crystal & theory & remark & hole barrier from the first layer into the second layer [eV] \\
\hline
MgTe/Cd0.6875Mg0.3125S0.25Te0.75 interface, coherently strained to (001)-oriented MgS0.25Te0.75 & ML-HSE06+SOC & this method failed a lab check & -0.33 \\
In0.0625Al0.9375As0.3125Sb0.6875/AlSb0.75As0.25 interface, coherently strained to (001)-oriented InAs & ML-HSE06+SOC & this method failed a lab check & 0.01 \\
In0.4375Ga0.5625As0.1875P0.8125/InP0.75Sb0.25 on GaAs(001) & ML-HSE06+SOC & this method failed a lab check & -0.76 \\
Ga0.6875Al0.3125As/Mg0.125Zn0.875Se interface, coherently strained to (001)-oriented GaAs & ML-HSE06+SOC & this method failed a lab check & 0.88 \\
Al0.5Ga0.5P0.6875Sb0.3125/Cd0.625Hg0.375Se interface, coherently strained to (001)-oriented InP & ML-HSE06+SOC & this method failed a lab check & 0.49 \\
Si0.53125Ge0.34375Sn0.125/Al0.5625Ga0.4375As0.75P0.25 interface, coherently strained to (001)-oriented In0.25Ga0.75As & ML-HSE06+SOC & this method failed a lab check & 0.60 \\
Zn0.1875Cd0.8125Se/In0.375Al0.625As on AlAs(001) & ML-HSE06+SOC & this method failed a lab check & -0.51 \\
Al0.75In0.25P/Al0.25Ga0.75As0.75P0.25 interface, coherently strained to (001)-oriented GaAs & ML-HSE06+SOC & this method failed a lab check & -0.62 \\
MgSe0.8125S0.1875/Ga0.875Al0.125Sb interface, coherently strained to (001)-oriented InP & ML-HSE06+SOC & this method failed a lab check & -2.49 \\
Al0.5625Ga0.4375As0.25Sb0.75/AlSb interface, coherently strained to (001)-oriented GaSb & ML-HSE06+SOC & this method failed a lab check & 0.13 \\
In0.0625Al0.0625Ga0.875P/In0.625Al0.125Ga0.25P on GaAs(001) & ML-HSE06+SOC & this method failed a lab check & 0.15 \\
Ge0.34375Si0.65625/Ge0.25Si0.75 interface, coherently strained to (110)-oriented Ge & ML-HSE06+SOC & this method failed a lab check & 0.05 \\
ZnTe/AlSb0.75P0.25 interface, coherently strained to (001)-oriented InP & ML-HSE06+SOC & this method failed a lab check & -0.15 \\
InP/Hg0.25Cd0.75S0.4375Se0.5625 interface, coherently strained to (001)-oriented Si0.03125Ge0.96875 & ML-HSE06+SOC & this method failed a lab check & 0.33 \\
In0.6875Al0.3125As0.75P0.25/Ge interface, coherently strained to (110)-oriented Ge & ML-HSE06+SOC & this method failed a lab check & -0.57 \\
In0.125Al0.6875Ga0.1875As0.5625P0.4375/GaAs interface, coherently strained to (001)-oriented GaAs0.9375P0.0625 & ML-HSE06+SOC & this method failed a lab check & -0.58 \\